ML-r2SCAN+rVV10 gives the hexagonal AcAt3 (0001) surface (P63/m) a VBM depth below vacuum of 6.29 eV. ML-r2SCAN predicts that the hexagonal YCl3 (0001) surface (P63/m) has a VBM depth below vacuum of 8.41 eV. ML-r2SCAN gives the trigonal CsK2Ho(NbO4)2 (0001) surface (P-3m1) (remark: 4f levels left out) a VBM depth below vacuum of 6.35 eV. ML-r2SCAN+rVV10 predicts that the orthorhombic SiF4 (110) surface (Pnnm) has a VBM depth below vacuum of 10.27 eV. ML-r2SCAN predicts that the rhombohedral Mg5SiSb2 (0001) surface (R-3m) has a VBM depth below vacuum of 3.63 eV. ML-r2SCAN predicts that the (010) surface of Ca2SnO4 (Pbam) has a VBM depth below vacuum of 5.09 eV. ML-r2SCAN+rVV10 gives the monoclinic RbAlI3 (001) surface (P21/c) a VBM depth below vacuum of 5.85 eV. ML-r2SCAN gives the monoclinic K3BP2O8 (100) surface (C2/c) a VBM depth below vacuum of 5.16 eV. ML-r2SCAN gives the orthorhombic NiPt31S32 (010) surface (Immm) a VBM depth below vacuum of 5.65 eV. ML-r2SCAN+rVV10 predicts that the rhombohedral FrHoTe2 (0001) surface (R-3m) (remark: 4f levels left out) has a VBM depth below vacuum of 1.64 eV. ML-r2SCAN+rVV10 gives the (530) surface of ZnBe4Se5 (Cmc21) a VBM depth below vacuum of 6.25 eV. ML-r2SCAN predicts that the cubic CaS (221) surface (Pm-3m) has a VBM depth below vacuum of 4.57 eV. ML-r2SCAN+rVV10 predicts that the (11-26) surface of MnGeTe2 (R-3m) has a VBM depth below vacuum of 4.61 eV. ML-r2SCAN gives the rhombohedral Mg3Bi2Se6 (0001) surface (R-3m) a VBM depth below vacuum of 6.01 eV. ML-r2SCAN+U+rVV10 gives the triclinic CuOsF6 (010) surface (P-1) a VBM depth below vacuum of 7.53 eV. ML-r2SCAN gives the tetragonal Mg5Cu2O8 (101) surface (I4/mmm) a VBM depth below vacuum of 6.02 eV. ML-r2SCAN+U predicts that the (10-1) face of monoclinic TbO(OH) (P21/m) (remark: 4f levels left out) has a VBM depth below vacuum of 5.63 eV. ML-r2SCAN+rVV10 gives the rhombohedral Er2CI2 (0001) surface (R-3m) (remark: 4f levels left out) a VBM depth below vacuum of 5.29 eV. ML-r2SCAN predicts that the (0001) surface of ScRh7O12 (R-3) has a VBM depth below vacuum of 4.76 eV. ML-r2SCAN predicts that the trigonal CaZrTeO6 (0001) surface (P312) has a VBM depth below vacuum of 5.97 eV. ML-r2SCAN gives the orthorhombic NiCl2 (211) surface (Pbcn) a VBM depth below vacuum of 7.00 eV. ML-r2SCAN+rVV10 predicts that the (100) surface of Rb2NaScBi2 (Ibam) has a VBM depth below vacuum of 2.62 eV. ML-r2SCAN predicts that the rhombohedral Fe2(CN2)3 (01-12) surface (R-3c) has a VBM depth below vacuum of 6.15 eV. ML-r2SCAN+rVV10 gives the orthorhombic CsTmZnTe3 (010) surface (Cmcm) (remark: 4f levels left out) a VBM depth below vacuum of 2.72 eV. ML-r2SCAN+rVV10 predicts that the trigonal LiAl2O4H (0001) surface (P-3m1) has a VBM depth below vacuum of 4.15 eV. ML-r2SCAN+rVV10 predicts that the (001) surface of CaB2Se6 (Cmce) has a VBM depth below vacuum of 5.90 eV. ML-r2SCAN gives the hexagonal Ge3As4 (10-10) surface (P63/m) a VBM depth below vacuum of 5.05 eV. ML-PBEsol predicts that the trigonal KHf2N3 (0001) surface (P-3m1) has a VBM depth below vacuum of 1.21 eV. ML-r2SCAN+D4 gives the orthorhombic Sc3NTe3 (010) surface (Pnma) a VBM depth below vacuum of 5.16 eV. ML-r2SCAN+rVV10 gives the triclinic TbCrMo5S8 (-111) surface (P1) (remark: 4f levels left out) a VBM depth below vacuum of 5.07 eV. ML-r2SCAN predicts that the rhombohedral MgSiO3 (01-12) surface (R-3) has a VBM depth below vacuum of 6.44 eV. ML-r2SCAN predicts that the hexagonal BeBi2Se4 (11-24) surface (P-6m2) has a VBM depth below vacuum of 5.27 eV.